Estimated by a model fitted to DFT

When trigonal Ti3O(0001) deposited on cubic KCl(100) is calculated with ML-r2SCAN+rVV10 (remark: this method failed a lab check: work of separation), the work of separation is 0.56 J/m².

When hexagonal Ru2B3(10-12) deposited on tetragonal WSi2(001) is calculated with ML-r2SCAN+rVV10, the work of separation is 3.84 J/m².

We ran ML-r2SCAN+rVV10 on P-3m1 Sc2C(0001) on Fd-3m SrPd2(100) and found that its work of separation is 2.81 J/m².

When Pbca PdS2(001) on P4/nmm AgLaOS(001) is calculated with ML-r2SCAN+rVV10, the work of separation is 0.96 J/m².